ML estimates for materials that may not exist.

ML-r2SCAN+U run on VTi3(AsO4)6 [P1] finished: bulk modulus = 42 GPa
ML-r²SCAN run on La3MgGa3Ge2 [P-62m] finished: absorptive part of the interband relative permittivity at 1.25 eV = 36.9